Hf₄Zr₂TaMn₂Pt₁₀ in #63
functional: ML-DFT-r2SCAN
opaque-surface solar absorptance α_sol: 44.6 %

zirconium hafnium tantalum nitride Zr₂HfTaN in #123
functional: ML-DFT-r2SCAN
opaque-surface solar absorptance α_sol: 41.7 %

scandium copper gold arsenide ScCu₂Au₂As₃ in #63
functional: ML-DFT-r2SCAN
opaque-surface solar absorptance α_sol: 42.7 %

Ca-La-In compound CaLa₂In₃ in #123
functional: ML-DFT-r2SCAN
opaque-surface solar absorptance α_sol: 38.6 %

Al₃Ni₁₂B₁₃Ir in #191
functional: ML-DFT-r2SCAN
opaque-surface solar absorptance α_sol: 45.8 %

Sc4RhAu2Al in R-3m
functional: ML-DFT-r2SCAN
opaque-surface solar absorptance α_sol: 43.5 %

tantalum silicide TaSi in #139
functional: ML-DFT-r2SCAN
opaque-surface solar absorptance α_sol: 43.6 %

Sr-Ni-Ag compound Sr₂Ni₂Ag in #71
functional: ML-DFT-r2SCAN
opaque-surface solar absorptance α_sol: 44.9 %